Learned estimates of DFT results for possibly hypothetical materials.

With ML-r2SCAN, we obtain for the Al–Ag antisite pair in Ni2AgAl in Fm-3m, no. 225 (charge: 0) an energy to exchange two nearby atoms of 0.1 eV. With ML-r2SCAN+rVV10, we obtain for Nd2O3 (0001) [P-3m1] grown on TaN (10-10) [P-6m2] (remark: this method failed a lab check) a work of separation of 1.4 J/m². Calculations on ZnO (000-1) contacted by ZrIr3 with ML-r2SCAN with HSE06 band edges (remark: this method failed a lab check) yield an electron barrier of 0.2 eV. With ML-r2SCAN, we obtain for BaF2 in P41212 a static permittivity of 8. With ML-r2SCAN+rVV10, we obtain for ZnZrS3 in R-3c a shear modulus of 35 GPa. Calculations on AuBr (001) [P4_2/ncm] on an Al2O3 (01-12) [R-3c] substrate with ML-r2SCAN+rVV10 with HSE06 band edges yield a valence offset (film less substrate) of 2.1 eV. With ML-r2SCAN+U, we obtain for NiTiMoO6 in P3m1, no. 156 a predicted band gap of 2.3 eV. Calculations on SrIrGe2 in Cmcm, no. 63 with ML-r2SCAN yield an energy of formation of -0.6 eV/atom. Calculations on H_{i} in PdSe in P4_2/mbc, no. 135 (in the growth regime where the defect forms most readily) with ML-r2SCAN with HSE06 band edges (remark: further charges may be stable) yield a formation energy with Fermi level in mid gap of 0.5 eV. With ML-r2SCAN and HSE06, we obtain for Ce3MnInPb3S10 in P-1, no. 2 an electronic permittivity of 7.8. With an ML model of a dielectric-dependent hybrid+SOC, we obtain for the junction between β-Al0.5In0.25Ga1.25O3 and β-(AlxGa1−x)2O3 (x = 0.375), (−201) orientation, at the in-plane lattice constant of β-Al0.75Ga1.25O3 (remark: this method failed a lab check) an electron barrier from the first layer into the second of 0.4 eV. Calculations on K6SbO5Cl in F-43m with ML-HSE06 yield a predicted band gap of 2.8 eV. Calculations on LaFeO3(121) in Pnma, no. 62 with ML-r2SCAN+U yield an ionization energy of 5.7 eV. Calculations on Sr migration by the vacancy mechanism in SrSc2(SeO3)4 in P-1 (charge: 2, path: the easiest) with ML-HSE06 on a learned potential's paths yield a migration barrier of 1.1 eV. With ML-r2SCAN+rVV10 with HSE06 band edges, we obtain for monolayer Bi2Te3 contacted by TiC (100) (remark: this method failed a lab check) an electron barrier of -0.5 eV. With ML-r2SCAN+rVV10 with HSE06 band edges, we obtain for V_{Se} in Ag2ZnSnSe2S2 in P1, no. 1 (in the growth regime where the defect forms most readily) (remark: further charges may be stable) a formation energy with Fermi level in mid gap of 1.5 eV.